Estimated by a model fitted to DFT

* P21/c Pd7Se2(100) on Fm-3m Ir(111): ML-estimated r2SCAN+rVV10 work of separation 3.3 J/m²
* MAX-phase Ti2GaN (0001)/hexagonal Sm (0001): ML-estimated r2SCAN+rVV10 work of separation 3.1 J/m²
* Mg (0001) deposited on Ti-terminated 211 MAX-structured Ti2AlC (0001): ML-estimated r2SCAN+rVV10 (remark: this method has passed no lab check, and failed one on pairs that react) work of separation 2.7 J/m²
* tetragonal NbP (001)/tetragonal AgInSe2 (110): ML-estimated r2SCAN+rVV10 (remark: this method failed a lab check: work of separation) work of separation 2.4 J/m²
* orthorhombic Rh2O3 (001)/cubic MgTe2 (110): ML-estimated r2SCAN+rVV10 work of separation 2.1 J/m²
* hexagonal AuSn (10-11)/TaN (10-10) [P-6m2]: ML-estimated r2SCAN+rVV10 work of separation 1 J/m²
* rhombohedral Ti5Al2C3 (0001)/trigonal Sc2C (0001): ML-estimated r2SCAN+rVV10 work of separation 3.1 J/m²
* fcc Cu (100)/tetragonal Cr5B3 (101): ML-estimated r2SCAN+rVV10 work of separation 4.2 J/m²
* R3m KNO3(11-20) on R-3m RbHoSe2(10-14): ML-estimated r2SCAN+rVV10 work of separation 0.4 J/m²
* trigonal SnS2 (0001)/hexagonal WS2 (0001): ML-estimated r2SCAN+rVV10 work of separation 0.3 J/m²
* P42/mnm GeO2(101) on P4bm Ba2TiSi2O8(100): ML-estimated r2SCAN+rVV10 work of separation 1.1 J/m²
* hexagonal AuSn (0001)/cubic Pd3Sn (111): ML-estimated r2SCAN+rVV10 work of separation 2.2 J/m²
* hexagonal Mg (10-10)/CaF2-type NiSi2 (110): ML-estimated r2SCAN+rVV10 work of separation 1.7 J/m²
* P-3m1 Sb2Te(0001) on I4/mmm TiAl3(101): ML-estimated r2SCAN+rVV10 work of separation 1.4 J/m²
* cubic Ge (111)/tetragonal BaHI (001): ML-estimated r2SCAN+rVV10 work of separation 0.4 J/m²
* orthorhombic YGe3 (010)/orthorhombic Sr2SnS4 (010): ML-estimated r2SCAN+rVV10 (remark: this method failed a lab check: work of separation) work of separation 1.4 J/m²